# Approximate values from a learned model for materials that may not exist (not calculations)

Within ML-r2SCAN+rVV10, HfOCl (space group P4/nmm) is found to have a formation energy from the elements of -2.88 eV/atom.
MnZrN (space group P3m1) was studied in ML-r2SCAN meta-GGA, where its formation energy from the elements equals -1.10 eV/atom.